* AsPH<sub>32</sub>C<sub>44</sub>O<sub>2</sub> (C2/m): ML-r²SCAN+SOC E<sub>g</sub> (r2SCAN+SOC) 3.2 eV
* ScLaSe<sub>2</sub>S (Pnma): ML-r²SCAN+SOC E<sub>g</sub> (r2SCAN+SOC) 1.1 eV